About these data: all values are estimated by a machine-learned model of the named method and are neither calculated nor measured. Some random noise has been added.

The ML-HSE06 value of the interstitial-to-cluster binding energy for germanium containing the Mn interstitial attached to a cluster of four Zn substituted next to a vacancy (remark: all defects neutral) is about 2.05 eV.
Estimated separation energy per unit area (after relaxation, impurity kept on the side that minimizes the energy) for a film of Ir(111) on ZrO2(101) (tetragonal zirconia structure) with S at 0.43 monolayer coverage at the interface (remark: this method failed a lab check: a work of adhesion's change between two substrates) (ML-r2SCAN+rVV10): 0.5 J/m2.
ML-r2SCAN+rVV10 | Ag(001) on Si-ended V3Si(111) (A15 structure) with 10.6 H atoms per square nanometre where the two meet (remark: this method has passed no lab check, and failed one on pairs that react) | relaxed adhesion energy (work per area to split the interface, minimized over which surface keeps the impurity) | about 1.55 J/m2
Density functional theory with ML-HSE06 puts the defect-pair binding energy for the nearest-neighbour configuration of the Co_i defect and Cr substituting for Ge in SiGe, ordered as zinc blende (the real alloy is random) (remark: all defects neutral) at 1.93 eV.
With the ML-HSE06 functional, the neutral-pair binding energy for the Co_i defect with In occupying one Al site as its nearest neighbour in α-Al2O3 works out to 1.15 eV.
With exchange and correlation described by ML-HSE06, the full dissociation energy (cost of separating the cluster into a vacancy and individual dopants, all neutral) for a dopant-vacancy complex of composition AsSeV in silicon is 4.6 eV.
Within ML-HSE06, the binding energy (drop in energy from two distant neutral defects to one neutral pair) for the nearest-neighbour configuration of the Cu_Ge substitutional defect and the Sb_Ge substitutional defect in SiGe comes to about 1.2 eV.
When the Au(001)-on-MoB2(10-14) (rhombohedral MoB2 structure) interface carrying 2.9e14 P atoms per square centimetre (remark: this method has passed no lab check, and failed one on pairs that react) is treated with ML-r2SCAN+rVV10, the work of separation (relaxed separated slabs minus the joined interface, per unit area, with the impurity on its preferred side) is 2.3 J/m2.
Note that the ML-HSE06 neutral-pair binding energy for Hf at an interstitial site and an extra Na atom between lattice sites on neighbouring sites in orthorhombic Si2N2O is about 0.86 eV.
